Crystal	Functional	Conduction band discontinuity ΔEc (positive if higher in Lu2Sn2O7) [eV]
Lu2Sn2O7(110)/SrTiO3(100) interface	ML-r2SCAN+rVV10 with HSE06 band edges	0.5